# Machine-learning estimates for known or invented materials

ML-r2SCAN+rVV10 with HSE06 band edges predicts that TiSe(101̄0) (P6₃/mmc) on a WSe₂(0001) (P6₃/mmc) substrate (remark: this method failed a lab check) has an n-type Schottky barrier height of 0.55 eV. ML-r2SCAN with HSE06's shift gives amorphous Nb58Ta42 oxide (remark: a learned potential made the glass; this method failed a lab check) an estimated Tauc band gap of 4.25 eV. ML-r2SCAN+rVV10 with HSE06 band edges gives Nb₂GaC(0001) (P6₃/mmc) on a ZnO(101̄0) (P6₃mc) substrate (remark: this method failed a lab check) an n-type Schottky barrier height of -0.09 eV. ML-r²SCAN gives monoclinic calcium ytterbium ruthenium oxide (Ca₂YbRuO₆) in P2₁/c an ion-clamped dielectric constant of 5.82. ML-r²SCAN gives Ra7I2F12 in P-3m1 an ion-clamped dielectric constant (r²SCAN) of 2.74. ML-r²SCAN gives tetragonal intermetallic ScHf₂Pd₃ in P4/mmm an estimated bandgap of 0.00 eV. ML-r²SCAN gives orthorhombic intermetallic VCo₄Ir₃ in Cmm2 a rigidity modulus of 116 GPa. ML-r2SCAN+D3 gives glassy Te-Ge-Se-Si (28 at.% Ge, 28 at.% Se and 15 at.% Si, balance Te) (remark: a learned potential made the glass) an E_form of -0.08 eV per atom.